Neural-network predictions

ML-r²SCAN+rVV10 run on CdCa2SbP [Cmc2_1, No. 36] finished: r2SCAN-BTE orientationally averaged lattice thermal conductivity at 300 K in the isotopically pure limit = 1.8 W/(m·K)